compound & space group & system & functional & remark & result \\
\hline
monoclinic vanadium molybdenum oxide V2Mo3O14 & C2, monoclinic & - & ML-r2SCAN meta-GGA & - & clamped-ion permittivity ε_∞ computed with the r2SCAN functional 4.74 \\
BaAg2GeS4 & P-42m & - & ML-r2SCAN meta-GGA & - & r2SCAN-BTE orientationally averaged lattice thermal conductivity at 300 K in the isotopically pure limit 0.88 W/m·K \\
orthorhombic potassium cobalt fluoride KCoF4 & C2221, orthorhombic & - & ML-r2SCAN+U & - & hole effective mass 18.3 m_e \\
monoclinic intermetallic Ca2Ag2Au3 & C2/m, monoclinic & - & ML-r2SCAN meta-GGA & - & predicted bandgap 0.00 eV \\
trigonal barium nickel silver telluride Ba4Ni2AgTe3 & P31m, trigonal & - & ML-r2SCAN+rVV10 & - & heat of formation -1.06 eV atom⁻¹ \\
amorphous Ge75B19Sr6 oxide & - & - & ML-HSE06 hybrid DFT & a learned potential made the glass & predicted band gap including tail states 4.76 eV \\
tetragonal lithium barium titanium selenide Li2BaTiSe4 & I-42m, tetragonal & - & ML-r2SCAN+rVV10 & - & electron effective mass 1.46 m_e \\
orthorhombic ZnGaPS & Pbcn, orthorhombic & - & ML-r2SCAN+rVV10 & without LO-TO splitting & highest Γ-point phonon frequency 408 cm^-1 \\
orthorhombic HfGeF8 & Pbcm, orthorhombic & - & ML-HSE06 hybrid DFT & - & predicted bandgap 8.02 eV \\
orthorhombic Bi2CoSbO8 & Cmmm, orthorhombic & - & ML-r2SCAN+U & - & Drude plasma energy ħΩ_p 2.11 eV \\
monoclinic C12H8Ag2N4 & C2/c, monoclinic & - & ML-HSE06 hybrid DFT & - & predicted bandgap 3.36 eV \\
WC(10-10) grown on Y6WO12(01-12), lattice match 2 & - & - & ML-r2SCAN+rVV10 & this method failed a lab check & interface separation energy 1.23 J m-2 \\
trigonal Nb4Pt3Se6Te8(0001) slab & P-3, trigonal & - & ML-RPBE & - & energy of carbon adsorption with the revised Perdew–Burke–Ernzerhof (RPBE) functional 4.55 eV \\
amorphous Ge41Si3S32Te24 & - & - & ML-r2SCAN+rVV10 & a learned potential made the glass & ΔE_f -0.11 eV atom⁻¹ \\
amorphous 88.9SiO2-11.1Y2O3 (mol%) & - & - & ML-r2SCAN+rVV10 & a learned potential made the glass & density ρ 2.85 g/cm^3 \\
orthorhombic intermetallic PuBi2 & Cmcm, orthorhombic & - & ML-r2SCAN+rVV10 & - & bulk elastic modulus 55 GPa \\
orthorhombic Ga2GeO5(001) slab & Pnnm, orthorhombic & - & ML-r2SCAN+U & - & surface formation energy 1.00 J m-2 \\
amorphous Ge23Sb20Al12Se45 & - & - & ML-r2SCAN+rVV10 & a learned potential made the glass & density ρ 4.81 g/cm^3 \\
trigonal potassium copper nickel fluoride K3Cu2NiF9 & P-3m1, trigonal & - & ML-r2SCAN+U & - & hole effective mass 2.17 m_e \\
orthorhombic K4BaSi3O9(131) slab & Ama2, orthorhombic & from the bulk band edges & ML-r2SCAN meta-GGA & - & ionization energy 4.98 eV \\
tetragonal AmOBr (americium oxybromide) & P4/nmm, tetragonal & - & ML-PBEsol+U & - & ε_s 15.8 \\
BAs(110) with a hexagonal NbN(10-10) overlayer & - & - & ML-r2SCAN+rVV10 with HSE06 band edges & this method failed a lab check & E_c − E_F at the interface 1.11 eV \\
a-SiO2/a-HfO2 (oxide layer: 75% Zr + 25% P) & - & - & ML-r2SCAN meta-GGA & a learned potential made the glass; this method failed a lab check; the HfO2 is largely crystalline & V_th shift -0.179 V \\
Ag & P63/mmc & dilute Ti solute & ML-r2SCAN meta-GGA & - & enthalpy of solution from the pure element 0.63 eV \\